Estimates, from a fitted model

ML-estimated band gap [eV]:
Li0.1Na0.9AsSe2 1.72
ZnSb1.84As0.16O6 3.44
KInO<sub>2</sub> 3.81
KReS<sub>4</sub> 1.90
Ge0.97Hf0.03Se2O6 [P21/c] 5.21
Sr<sub>2</sub>ZnO<sub>2</sub>Co<sub>2</sub>Se<sub>2</sub> 1.34
Ti<sub>0.99</sub>P<sub>0.01</sub>O<sub>2</sub> 3.20
Li<sub>2</sub>Ga<sub>2</sub>SnSe<sub>6</sub> 2.27